Surrogate-model predictions

When F-43m GaSb(110) on R-3m TlBiTe2(01-12) is calculated with surrogate r2SCAN+rVV10, the work of separation per unit area is 0.42 J m⁻².